ML estimates for materials that may not exist

crystal	symmetry	system	functional	phonon frequency below which 50% of the heat is carried [1/cm]
SnMnSrO4	#74	at 300 K	ML-r²SCAN+U	53.2